{"compound": "CuHg2InAs4", "space_group": "I-42m", "method": "ML-HSE06+D3", "predicted band gap [eV]": 0.00}
{"compound": "K0.5Na0.5TaO3/BaTi0.25Ge0.75O3 on SrTiO3(001)", "method": "an ML model of a dielectric-dependent hybrid+SOC", "remark": "this method failed a lab check", "valence band offset of K0.5Na0.5TaO3 with respect to BaTi0.25Ge0.75O3 [eV]": -0.45}
{"compound": "monoclinic FeRh3In4", "space_group": "C2/m", "method": "ML-HSE06 hybrid DFT", "predicted band gap [eV]": 0.00}
{"compound": "rhombohedral TlBi2Se4", "space_group": "R-3m", "method": "ML-r²SCAN+rVV10", "incompressibility [GPa]": 37.6}
{"compound": "hexagonal ScTiAl", "space_group": "P63/mmc", "system": "aluminum–titanium anti-site defect pair, charge: 0", "method": "ML-r2SCAN meta-GGA", "formation energy of a close antisite pair [eV]": 0.85}
{"compound": "orthorhombic Ba3Ga8", "space_group": "Immm", "method": "ML-r2SCAN meta-GGA", "room-temperature resistivity [μΩ cm]": 73}
{"compound": "Ag4Sn7Se16", "space_group": "R-3m", "system": "at 300 K", "method": "ML-r²SCAN+rVV10", "κ_L (isotopically pure) [W m⁻¹ K⁻¹]": 1.39}
{"compound": "trigonal InGaMgF6", "space_group": "P312", "system": "(0001) surface, from the bulk band edges", "method": "ML-r²SCAN+U", "E_vac − E_VBM [eV]": 6.20}
{"compound": "amorphous B-Ta-O (cation ratio B:Ta = 66:34)", "method": "ML-r²SCAN+rVV10", "remark": "a learned potential made the glass", "dens. [g/cm³]": 4.41}
{"compound": "amorphous La17Al11.9Hf7.2Zr6.4O31N26.4", "method": "ML-r2SCAN meta-GGA", "remark": "a learned potential made the glass", "static dielectric constant ε_0": 22.1}
{"compound": "Fm-3m CaO(100) on Pnna BiNbO4(010)", "method": "ML-r²SCAN+rVV10 with HSE06 band edges", "valence band offset of CaO with respect to BiNbO4 [eV]": 0.45}
{"compound": "tetragonal IrPt", "space_group": "P4/nmm", "system": "(114) surface", "method": "ML-r2SCAN meta-GGA", "r²SCAN adsorption energy of NH3 [eV]": -1.30}
{"compound": "CdMo2(PO4)3", "space_group": "R-3c", "method": "ML-HSE06 hybrid DFT", "predicted band gap [eV]": 0.20}
{"compound": "monoclinic BaGeO3", "space_group": "C2/c", "system": "K_Ba defect", "method": "ML-DD-RSH-CAM", "remark": "further charges may be stable", "(−1/0) thermodynamic transition level above the valence band edge [eV]": 2.52}
{"compound": "CuPd (110)/YVO4 (100) (zircon structure) interface", "method": "ML-r²SCAN+rVV10", "remark": "this method failed a lab check", "work of separation (WoS) [J/m^2]": 0.86}
{"compound": "Ag3SbPd2Au2", "space_group": "P4/mmm", "method": "ML-GGA-PBEsol", "room-temperature resistivity [μΩ cm]": 10.0}
{"compound": "cubic Sr26MnO27", "space_group": "Fm-3m", "system": "Vac_O^{0} defect, O-rich", "method": "ML-r2SCAN meta-GGA", "ΔE_f [eV]": 6.53}
{"compound": "crystalline NbAlN2 in contact with ZrO2, with 7 interfacial O atoms per nm²", "method": "ML-r2SCAN meta-GGA", "remark": "a learned potential made the glass; this method failed a lab check", "WF_eff [eV]": 4.42}
{"compound": "monoclinic Mg2HgSe3", "space_group": "Cc", "method": "ML-DD-RSH-CAM with spin-orbit coupling", "predicted band gap [eV]": 2.73}
{"compound": "rhombohedral Al6UO12", "space_group": "R-3", "method": "ML-HSE06 hybrid DFT", "predicted band gap [eV]": 3.55}
{"compound": "monoclinic Sr2CuGa", "space_group": "P21/m", "method": "ML-r2SCAN meta-GGA", "modulus of rigidity [GPa]": 12.8}
{"compound": "amorphous Zr49Lu39Zn12 oxide", "method": "ML-r²SCAN+rVV10", "remark": "a learned potential made the glass", "formation energy relative to the pure elements [eV atom⁻¹]": -3.54}
{"compound": "Sr2MgZn7", "space_group": "P-4m2", "system": "(110) surface", "method": "ML-r2SCAN meta-GGA", "surface formation energy [J/m^2]": 0.86}
{"compound": "tetragonal Sr8As5Cl", "space_group": "I-4", "method": "ML-HSE06 with spin-orbit coupling where it matters, over all directions", "conduction-band effective mass [m_e]": 0.34}